Machine-learning estimates, not calculations

Pm-3m HoTl(111) on P4/mmm TaRu(101) | ML-predicted r²SCAN+rVV10 | work of separation 2.99 J/m2
Li(110) bonded to B-terminated aluminium diboride-type MgB2(0001) | ML-predicted r²SCAN+rVV10 (remark: this method has passed no lab check, and failed one on pairs that react) | work of separation 4.25 J/m2
rhombohedral PtCoO2(0001)/trigonal PtTe2(0001) stack | ML-predicted r²SCAN+rVV10 | work of separation 2.91 J/m2
cubic La(100)/orthorhombic GdGaO3(001) stack | ML-predicted r²SCAN+rVV10 (remark: this method failed a lab check: work of separation) | work of separation 2.42 J/m2